ML-DFT (r2SCAN) predicts that intermetallic RuAc (space group I4₁md) has a predicted band gap of 0.00 eV.
an ML model of a dielectric-dependent hybrid + SOC gives La0.5Bi0.5Al0.75Sc0.25O3/PbTiO3 on Ba0.5Pb0.5TiO3(001) (remark: this method failed a lab check) a hole barrier from the first layer into the second of -0.80 eV.
ML-DFT (PBEsol) predicts that Ta9Mn (space group Pma2) has a resistivity at 300 K of 30.9 μΩ cm.
ML-HSE06 + SOC predicts that the InGaP (50% In)–InAlP (25% In) heterointerface on In₀.₃₇₅Al₀.₆₂₅As(001) (remark: this method failed a lab check) has a hole barrier from the first layer into the second of 0.28 eV.
ML-DFT (r2SCAN) gives a neutral Se monovacancy in Sc₆SiSe₅ (space group C2/m) (at the Se-rich extreme) a defect formation energy of 4.29 eV.
ML-HSE06 + SOC gives the GaAs–In₀.₂₅Al₀.₆₂₅Ga₀.₁₂₅As heterointerface on InP(001) (remark: this method failed a lab check) a hole barrier from the first layer into the second of 0.43 eV.
ML-r2SCAN+rVV10 gives Sr4AsTe2I (space group I4/mmm) a bulk modulus of 34.0 GPa.
ML-DFT (r2SCAN) predicts that ZrAlPO₆ (space group P6̄2m) has a bulk modulus of 216 GPa.
ML-hybrid DFT (HSE06) gives the thallium cerium neptunium sulfide Tl₄Ce₃NpS₈ (space group R3̄m) a predicted band gap of 2.50 eV.
ML-hybrid DFT (HSE06) predicts that the (101̄1) surface of potassium silver phosphide K₁₃Ag₂P₅ (space group P6₃/mmc) (from the bulk band edges) has an ionization potential of 2.26 eV.
ML-hybrid DFT (HSE06) predicts that CsLi2I2Cl (space group Cmcm) has a predicted band gap of 5.33 eV.
ML-DFT (r2SCAN) gives a film of Rh₃Ti on a-ZrO₂, interfacial oxygen 4.5 nm⁻² (remark: a learned potential made the glass; this method failed a lab check) an effective work function of 4.77 eV.